Rough figures, taken from calculations and perturbed at random.

According to approximate r2SCAN meta-GGA, the metastable transition level above valence band (-4/-5) for C<sub>Si</sub>-O<sub>N</sub> in β-trisilicon tetranitride (No. 176) equals about 4.30 eV.
When B on N's site next to Be on B's site in h-BN (P63/mmc) (remark: B_N–Be_B(+1) may not be converged) is treated with approximate r2SCAN meta-GGA, the metastable transition level above valence band (+2/+1) is about 0.3 eV.
The value we adopt for the approximate r2SCAN meta-GGA metastable transition level above valence band (-1/-2) of O<sub>P</sub>-O<sub>P</sub> in zinc blende gallium monophosphide (No. 216) is 1.47 eV.
Evaluating the metastable transition level above valence band (-1/-2) for Y<sub>La</sub>-V<sub>La</sub> in hexagonal lanthanum sesquioxide (remark: the host may rearrange around Y_La–v_La(-1)) with approximate r2SCAN meta-GGA gives about 0.96 eV.
We report the approximate r2SCAN meta-GGA metastable transition level above valence band (+4/+3) for Al<sub>La</sub>-N<sub>O</sub> in hexagonal lanthanum sesquioxide (No. 164) as about 2.0 eV.
For the metastable transition level above valence band (+1/0) of H<sub>i</sub> in hafnium(IV) oxide (No. 29), approximate HSE06 hybrid DFT yields 5.75 eV.
For reference, the approximate HSE06 hybrid DFT metastable transition level above valence band (+2/+1) for interstitial H next to interstitial H in Si2N2O (Cmc21) is 3.54 eV.
For Hf on Al's site next to Si on Al's site in θ-Al2O3 (C2/m), approximate HSE06 hybrid DFT gives the metastable transition level above valence band (+2/+1) as about 5.36 eV.
Based on approximate r2SCAN meta-GGA, the metastable transition level above valence band (+5/+4) for S<sub>O</sub>-Zr<sub>Hf</sub> in monoclinic hafnium(IV) oxide is estimated at -0.10 eV.
Estimated metastable transition level above valence band (-1/-2) for C on Si's site next to Hf on Si's site in alpha-quartz SiO2 (P3221) (remark: C_Si–Hf_Si(-2) can rearrange into a lower defect; C_Si–Hf_Si(-2) has rearranged away from the named sites; the host may rearrange around C_Si–Hf_Si(-2); C_Si–Hf_Si can rearrange into a lower defect) (approximate HSE06 hybrid DFT): 7.0 eV.
Note on Mg<sub>Hf</sub>-H<sub>i</sub> in monoclinic hafnium(IV) oxide: metastable transition level above valence band (-2/-3) with approximate r2SCAN meta-GGA is 2.7 eV.
In this work, the metastable transition level above valence band (0/-1) for Ga on Zn's site next to a vacancy of Zn in InGaZnO4 (P2/m, an ordered alloy) at the approximate HSE06 hybrid DFT level is about 0.82 eV.
As for C<sub>O</sub>-Mg<sub>Zr</sub> in monoclinic zirconium(IV) oxide (No. 14), the metastable transition level above valence band (+2/+1) with approximate PBE0 comes out at 4.20 eV.
We report the approximate r2SCAN meta-GGA metastable transition level above valence band (+1/0) for Ca<sub>Ga</sub>-Ga<sub>i</sub> in beta-gallium sesquioxide (No. 12) as about 2.23 eV.
In the approximate HSE06 hybrid DFT description of C on O's site next to W on Hf's site in HfZrO4 (Pc, an ordered alloy) (remark: the host may rearrange around C_O–W_Hf(+6); C_O–W_Hf(+6) may not be converged), the metastable transition level above valence band (+7/+6) is about 0.98 eV.
Question: For V<sub>Te</sub>-V<sub>Te</sub> in zinc blende cadmium(II) telluride, what is the metastable transition level above valence band (+4/+3) in approximate HSE06 hybrid DFT? Answer: 0.49 eV.
Modelling As<sub>N</sub>-N<sub>i</sub> in wurtzite gallium mononitride (No. 186) (remark: As_N–N_i(+3) has rearranged away from the named sites) with approximate HSE06 hybrid DFT, one finds that the metastable transition level above valence band (+3/+2) is 1.61 eV.
